Estimated by a model fitted to DFT

When cubic MgAu(100) covered by cubic K(110) is calculated with ML-predicted r2SCAN+rVV10, the work of separation (WoS) is 1.19 J/m2.
When Ibam SiSe2(010) on F-43m TiNiSn(110) is calculated with ML-predicted r2SCAN+rVV10, the work of separation (WoS) is 1.12 J/m2.
When Fm-3m Co2MnSi(111) on P3121 AlAsO4(0001) is calculated with ML-predicted r2SCAN+rVV10 (remark: this method failed a lab check: work of separation), the work of separation (WoS) is 2.04 J/m2.
We ran ML-predicted r2SCAN+rVV10 on Ru(0001) on Mo2C(111) (ζ-Fe2N structure) (remark: this method has passed no lab check, and failed one on pairs that react) and found that its interfacial cleavage energy is 4.28 J/m2.
We ran ML-predicted r2SCAN+rVV10 on tetragonal RbN₃(001) covered by tetragonal Ba₃TiS₅(001) and found that its work of separation (WoS) is 0.72 J/m2.
We ran ML-predicted r2SCAN+rVV10 on Pnma SrRuO3(100) on Fm-3m Pt(110) and found that its work of separation (WoS) is 2.8 J/m2.
We ran ML-predicted r2SCAN+rVV10 on P63/mmc Tm(10-10) on I41/amd TiO2(101) (remark: this method failed a lab check: work of separation) and found that its work of separation (WoS) is 3.07 J/m2.
We ran ML-predicted r2SCAN+rVV10 on cubic Ca₄Al₆O₁₃(100) covered by tetragonal Bi₂OS₂(001) and found that its work of separation (WoS) is 0.6 J/m2.
When P63/mmc Mg(10-11) on Pbca HfO2(011) is calculated with ML-predicted r2SCAN+rVV10 (remark: this method failed a lab check: work of separation), the work of separation (WoS) is 1.49 J/m2.
When trigonal HfSe₂(0001) covered by cubic Pd(100) is calculated with ML-predicted r2SCAN+rVV10 (remark: this method failed a lab check: work of separation), the work of separation (WoS) is 1.27 J/m2.
We ran ML-predicted r2SCAN+rVV10 on tetragonal InGaSb₂(100) [zincblende (110)] covered by monoclinic TiO(001) (remark: this method failed a lab check: work of separation) and found that its work of separation (WoS) is 1.34 J/m2.
We ran ML-predicted r2SCAN+rVV10 on rhombohedral TeO₃(011̄2) covered by orthorhombic Nb₂B₃(010) (remark: this method failed a lab check: work of separation) and found that its work of separation (WoS) is 6.72 J/m2.
We ran ML-predicted r2SCAN+rVV10 on rhombohedral RbLaO₂(101̄4) covered by hexagonal ZnO(101̄0) and found that its work of separation (WoS) is 0.95 J/m2.
We ran ML-predicted r2SCAN+rVV10 on cubic ThP(100) covered by cubic ZrC(100) and found that its work of separation (WoS) is 1.3 J/m2.
We ran ML-predicted r2SCAN+rVV10 on Pm-3n Mo3Si(110) on Fddd Ag2SeO4(011) (remark: this method failed a lab check: work of separation) and found that its work of separation (WoS) is 3.3 J/m2.
When cubic Nb₃Ge(100) covered by orthorhombic Nb₂B₃(010) is calculated with ML-predicted r2SCAN+rVV10, the work of separation (WoS) is 4.21 J/m2.
We ran ML-predicted r2SCAN+rVV10 on Fm-3m InTe(110) on P4/nmm LaCuOSe(100) (remark: this method failed a lab check: work of separation) and found that its work of separation (WoS) is 0.67 J/m2.
We ran ML-predicted r2SCAN+rVV10 on Al(001) in contact with rutile-structured OsO₂(110) (remark: this method has passed no lab check, and failed one on pairs that react) and found that its interfacial cleavage energy is 3.09 J/m2.
We ran ML-predicted r2SCAN+rVV10 on Pm-3m K3OI(110) on Fm-3m Cs2SnCl6(110) and found that its work of separation (WoS) is 0.28 J/m2.
We ran ML-predicted r2SCAN+rVV10 on R-3m Sb(0001) on Im-3m Fe(110) and found that its work of separation (WoS) is 1.76 J/m2.
We ran ML-predicted r2SCAN+rVV10 on tetragonal AcOBr(001) covered by cubic UO₃(110) and found that its work of separation (WoS) is 0.9 J/m2.
When tetragonal CuAl₂(110) covered by hexagonal LiPd(101̄0) is calculated with ML-predicted r2SCAN+rVV10, the work of separation (WoS) is 3.48 J/m2.
We ran ML-predicted r2SCAN+rVV10 on trigonal BaZnO₂(101̄0) covered by orthorhombic BaZnOS(110) and found that its work of separation (WoS) is 2.05 J/m2.
We ran ML-predicted r2SCAN+rVV10 on cubic CdTe(111)A covered by cubic TbHg(111) (remark: this method failed a lab check: work of separation) and found that its work of separation (WoS) is 1.7 J/m2.
We ran ML-predicted r2SCAN+rVV10 on Im-3m Ta(110) on I-42d AgGaTe2(110) (remark: this method failed a lab check: work of separation) and found that its work of separation (WoS) is 2.35 J/m2.
We ran ML-predicted r2SCAN+rVV10 on cubic MgAg(100) covered by hexagonal ThIr₅(101̄0) and found that its work of separation (WoS) is 3.68 J/m2.
We ran ML-predicted r2SCAN+rVV10 on rhombohedral NaLuS₂(0001) covered by tetragonal TiAl(101) (remark: this method failed a lab check: work of separation) and found that its work of separation (WoS) is 0.49 J/m2.
When Fm-3m ScB12(111) on Fddd TiGe2(010) is calculated with ML-predicted r2SCAN+rVV10, the work of separation (WoS) is 3.35 J/m2.
When Ni(111) in contact with anti-CdI2-structured Ta₂C(011̄2) is calculated with ML-predicted r2SCAN+rVV10 (remark: this method has passed no lab check, and failed one on pairs that react), the interfacial cleavage energy is 4.18 J/m2.
When cubic RuAl(110) covered by tetragonal RuO₂(101) is calculated with ML-predicted r2SCAN+rVV10, the work of separation (WoS) is 3.14 J/m2.
When cubic HoTl(100) covered by cubic HfMo₂(100) is calculated with ML-predicted r2SCAN+rVV10, the work of separation (WoS) is 4 J/m2.
When orthorhombic Rb₂P₃(111) covered by tetragonal In(101) is calculated with ML-predicted r2SCAN+rVV10 (remark: this method failed a lab check: work of separation), the work of separation (WoS) is 0.49 J/m2.